Neural-network predictions for possibly hypothetical materials (not simulated directly)

With ML-r2SCAN shifted to the HSE06 gap, we obtain for SrH2 (Pnma) a predicted absorption onset relative to the band gap of 0.41 eV. Calculations on MnGaPO (Pmc2_1) with ML-r2SCAN shifted to the HSE06 gap yield a predicted absorption onset relative to the band gap of 0.34 eV.